Machine-learning estimates, not calculations

ML-predicted DFT-r2SCAN gives interstitial Fe (Fe_i) diffusion in magnesium oxide (MgO) (3+ charge state) a migration barrier of 0.88 eV.
ML-estimated DFT-HSE06 predicts that interstitial Ga (Ga_i) diffusion in α-quartz germanium dioxide (1- charge state) has a migration barrier of 1.27 eV.
ML-predicted DFT-HSE06 gives Cu on the Hf site neighboring an O self-interstitial in HZO (HfZrO4) (Pc) (ordered mixed crystal) (remark: shallow levels aren't counted) a (-1/-2) thermodynamic transition level above the valence band edge of 2.03 eV.
ML-DFT-HSE06 gives Li on the Al site neighboring N on the O site in α-alumina a binding energy (> 0 is attractive) for (Li_Al-N_O)× from Li_Al′ + N_O• of 2.34 eV.
surrogate DFT-HSE06 predicts that B on the Hf site neighboring Re on the Hf site in ferroelectric orthorhombic hafnium oxide has a binding energy (> 0 is attractive) for (B_Hf-Re_Hf)′′ from B_Hf′ + Re_Hf′ of 0.23 eV.
ML-estimated DFT-r2SCAN predicts that interstitial Ti (Ti_i) diffusion in 4H-silicon carbide (1+ charge state) has a migration barrier of 3.03 eV.
ML-DFT-HSE06 predicts that Br on the O site neighboring In on the Be site in wurtzite beryllium oxide has a binding energy (> 0 is attractive) for (Br_O-In_Be)× from Br_O• + In_Be′ of 1.9 eV.
ML-DFT-HSE06 gives a La substitutional neighboring a N substitutional in germanium (Ge) a binding energy (> 0 is attractive) for neutral defects of 2.09 eV.
ML-estimated DFT-HSE06 gives As on the Si site neighboring Ca on the Si site in α-quartz silica a binding energy (> 0 is attractive) for (As_Si-Ca_Si)′′′ from As_Si′ + Ca_Si′′ of -1.19 eV.
ML-predicted DFT-HSE06 gives Ag on the Ga site neighboring Ti on the Ga site in gallium arsenide (GaAs) a binding energy (> 0 is attractive) for (Ag_Ga-Ti_Ga)′ from Ag_Ga′′ + Ti_Ga• of 0.68 eV.
ML-DFT-HSE06 predicts that Ta on La's site next to interstitial O in hexagonal La2O3 (P-3m1) (remark: shallow levels aren't counted) has a (0/-1) thermodynamic transition level above the valence band edge of 4.62 eV.
surrogate DFT-HSE06 predicts that Ge on Ga's site next to interstitial F in zinc-blende GaP (F-43m) has a binding energy (> 0 is attractive) for E_F at the VBM of -0.34 eV.
surrogate DFT-HSE06 predicts that Ca on the Ge site neighboring an interstitial O atom in zinc blende SiGe (ordered mixed crystal) has a binding energy (> 0 is attractive) for (Ca_Ge-O_i)× from Ca_Ge× + O_i× of 1.16 eV.
ML-estimated DFT-HSE06 gives C on Se's site next to Sc on W's site in 2H-WSe2 (P63/mmc) a binding energy (> 0 is attractive) for E_F at the VBM of 0.93 eV.
ML-DFT-HSE06 gives an interstitial Cr atom neighboring an interstitial Cr atom in monoclinic zirconia a binding energy (> 0 is attractive) for Fermi level at the host's own trapped hole's level of -1.23 eV.
ML-estimated DFT-HSE06 predicts that Be on the Al site neighboring W on the La site in rhombohedral lanthanum aluminate has a binding energy (> 0 is attractive) for (Be_Al-W_La)•• from Be_Al′ + W_La••• of 0.8 eV.